Learned estimates of DFT results for real and hypothetical materials (not calculations)

Within ML-r²SCAN with HSE06 band edges, Hᵢ in ordered Mg₀.₂₅Hg₀.₂₅Zn₀.₅S in No. 121 (in the growth that favours it most) (remark: further charges may be stable) is found to have a defect formation energy E^f for a mid-gap Fermi level of 1.24 eV.
YbAgSb in No. 62 was studied in ML-r²SCAN, where its ωp equals 1.32 eV.
Gd₃HfTi₂O₉ in No. 99 was studied in ML-HSE, where its high-frequency dielectric constant ε∞ equals 5.02.
Within ML-r²SCAN+rVV10, 1L-PtS₂ contacted by Mo (111) is found to have an unrelaxed work of adhesion of 4.37 J/m².
A (112̄)-oriented surface of LiYbBO₃ in No. 14 was studied in ML-r²SCAN, where its E_vac − E_VBM equals 1.69 eV.
Ti2CSb in P63/mmc was studied in ML-GGA-PBEsol, where its intrinsic resistivity at 300 K equals 20.9 μΩ·cm.
SrLaNiTaO₆ in No. 8 was studied in ML-r²SCAN (remark: without LO-TO splitting), where its highest-frequency Γ mode without LO–TO splitting equals 804 cm^-1.
Within ML-r²SCAN with hybrid band edges, GaN with an a-Si₀.₇Sm₀.₃O₁.₃₅N₀.₃₄ overlayer (remark: a learned potential made the glass; this method failed a lab check; 4f levels left out) is found to have a CBO (Si₀.₇Sm₀.₃O₁.₃₅N₀.₃₄ relative to GaN) of 2.77 eV.
An isolated Hf impurity in columbium in No. 191 was studied in ML-r²SCAN, where its solution energy relative to the elemental solute equals 0.11 eV.
Within ML-r²SCAN+rVV10, quasi-harmonic to first order, Zn8Hg4Te9Se3 in P-43m is found to have a mean linear thermal expansion coefficient at 300 K from r2SCAN of 6.9 10⁻⁶/K.
Sc₃Bi₂Se₂ in No. 12 was studied in ML-r²SCAN+rVV10, where its shear modulus G equals 29.5 GPa.
Within ML-r²SCAN+U, MnAl2TiO6 in R3 (at 300 K) is found to have a lattice thermal conductivity κl in the absence of isotopic disorder of 9.9 W/m-K.
ordered Hf₁.₅Zr₀.₅Au in No. 99 was studied in ML-r²SCAN, where its E_form equals -0.46 eV/atom.
NbSe₂ (0001) (P6₃/mmc) on a SrTiN₂ (001) (P4/nmm) substrate was studied in ML-r²SCAN+rVV10 with HSE06 band edges (remark: this method failed a lab check), where its ΦBn equals 1.53 eV.
magnesium orthogermanate in No. 70 was studied in ML-r²SCAN, where its static dielectric constant ε0 equals 8.8.
Bi₁₂SiO₂₀ (100) (I23) deposited on HfO₂ (011) (Pbca) was studied in ML-r²SCAN+rVV10 with HSE06 band edges, where its VBO (Bi₁₂SiO₂₀ relative to HfO₂) equals 0.58 eV.